Estimated by a model fitted to DFT

Si(100) [Fd-3m] with a HfPdSn(100) [F-43m] overlayer / ML-estimated r2SCAN+rVV10 / ideal work of separation (W_sep): 2.5 J/m^2
La4O4Se3(100) [Amm2] with a Hf2Si(101) [I4/mcm] overlayer / ML-estimated r2SCAN+rVV10 (remark: this method failed a lab check: work of separation) / ideal work of separation (W_sep): 1.8 J/m^2
SrTiO3(110) [Pm-3m] with a V3Si(110) [Pm-3n] overlayer / ML-estimated r2SCAN+rVV10 (remark: this method failed a lab check: work of separation) / ideal work of separation (W_sep): 2.6 J/m^2
SrSe(100) [Fm-3m] with a Ba2OTe(001) [P4/nmm] overlayer / ML-estimated r2SCAN+rVV10 / ideal work of separation (W_sep): 0.3 J/m^2
I-42d AgAlSe2(101) on Pca21 PtGeSe(010) / ML-estimated r2SCAN+rVV10 / ideal work of separation (W_sep): 0.6 J/m^2
Fd-3m ScNi2(111) on Fm-3m Li2Se(111) / ML-estimated r2SCAN+rVV10 (remark: this method failed a lab check: work of separation) / ideal work of separation (W_sep): 1.1 J/m^2
Pnma Sb2Se3(100) on F-43m InP(100) / ML-estimated r2SCAN+rVV10 / ideal work of separation (W_sep): 0.4 J/m^2
Ti(0001) [P63/mmc] with a Ru(0001) [P63/mmc] overlayer / ML-estimated r2SCAN+rVV10 / ideal work of separation (W_sep): 5.8 J/m^2
SnO(001) [P4/nmm] with a HfB12(100) [Fm-3m] overlayer / ML-estimated r2SCAN+rVV10 (remark: this method failed a lab check: work of separation) / ideal work of separation (W_sep): 1.2 J/m^2
LaCd(100) [Pm-3m] with an Y2BiO2(103) [I4/mmm] overlayer / ML-estimated r2SCAN+rVV10 / ideal work of separation (W_sep): 1.6 J/m^2
Pm-3m TiIr3(111) on C2/c SrAl4O7(100) / ML-estimated r2SCAN+rVV10 (remark: this method failed a lab check: work of separation) / ideal work of separation (W_sep): 1.3 J/m^2
Ta(100) [Im-3m] with an Ir(110) [Fm-3m] overlayer / ML-estimated r2SCAN+rVV10 / ideal work of separation (W_sep): 6.5 J/m^2